Ge7 Sn1 Te8 (space group R3m), Mg dopant on a Sn site, growth conditions giving the lowest defect formation energy by ML-r²SCAN+rVV10 with HSE06 band edges (remark: further charges may be stable) → defect formation energy at mid-gap 0.12 eV